Machine-learning estimates:

We ran ML-HSE06 + SOC on the junction between Ge and CdS, coherently strained to (110)-oriented Si0.9375Ge0.0625 (remark: this method failed a lab check) and found that its hole barrier from the first layer into the second is 1.9 eV.
When Ge0.14Se0.66S0.2 glass is calculated with ML-r²SCAN+D3 (remark: a learned potential made the glass), the formation energy is 0.0 eV/atom.